Estimates, from a fitted model

Columns: ML-estimated band gap [eV]; ML-estimated total thermal conductivity [W/(m K)]; ML-estimated formation enthalpy [eV/atom]
HC0.5B0.5S | 3.51 3.60 -0.22
DyCo2O5 | 1.04 4.36 -2.09
Ge0.68Fe0.32S | 1.02 1.62 -0.40
LaLuSe3 | 1.53 1.15 -2.15
Ag2.1Cd1.02Ge0.7392Sn0.0308Si0.2S4 | 2.30 0.52 -0.45
Cr0.94Cd0.06Cl3 (space group C2/m) | 2.31 1.87 -1.42
Hg2TiO4 | 3.00 1.70 -1.66
BaS0.94O0.06 | 3.61 2.82 -2.40
ZnTe2O4 | 3.47 1.68 -1.29
NbSe4 | 0.82 2.06 -0.61
LiDySnTe3 | 0.73 0.65 -1.02
Ho(InS2)3 | 1.19 1.20 -1.14
Pt4SO3 | 0.95 14.5 -0.42
BaGeP2 (space group I-42d, #122) | 1.50 4.47 -0.71
TlYTe2 | 1.03 1.03 -1.18
Si0.21Ge0.79 (space group Ia-3, #206) | 0.46 9.6 0.00